Approximate values from a learned model for real and hypothetical materials.

With ML-DFT-r2SCAN, we obtain for Al4Ni3PdY2 in P-4m2 an estimated band gap of 0.0 eV.